Surrogate-model predictions

Y3TaO7(010) on zinc-blende BN(100) / surrogate r2SCAN+rVV10 / work of separation 2.8 J/m²
SrHBr(001) on LiO(10-12) / surrogate r2SCAN+rVV10 / work of separation 0.6 J/m²
V3S(110) on TlI(010) / surrogate r2SCAN+rVV10 (remark: this method failed a lab check: work of separation) / work of separation 0.7 J/m²
BeSe(110) on Rb2S3(100) / surrogate r2SCAN+rVV10 / work of separation 0.6 J/m²
Pd3B(001) on MgNb2O6(100) / surrogate r2SCAN+rVV10 (remark: this method failed a lab check: work of separation) / work of separation 1.2 J/m²
LaRh2(111) on YbIn(111) / surrogate r2SCAN+rVV10 / work of separation 2.6 J/m²
Fm-3m TiN(100) on Pm-3m Ti3InN(110) / surrogate r2SCAN+rVV10 / work of separation 3.6 J/m²
P4/mmm FePt(001) on P21/m TiS3(10-1) / surrogate r2SCAN+rVV10 (remark: this method failed a lab check: work of separation) / work of separation 3.4 J/m²
ScF3(100) on ZnIn2Se4(100) / surrogate r2SCAN+rVV10 / work of separation 0.5 J/m²
Pna21 MgSiN2(010) on Fm-3m CdF2(110) / surrogate r2SCAN+rVV10 / work of separation 1.5 J/m²
Fm-3m Ag(110) on I4/mmm Ba2SnO4(001) / surrogate r2SCAN+rVV10 (remark: this method failed a lab check: work of separation) / work of separation 0.9 J/m²
P42/mnm MoO2(001) on I-43d Cu15Si4(100) / surrogate r2SCAN+rVV10 / work of separation 2 J/m²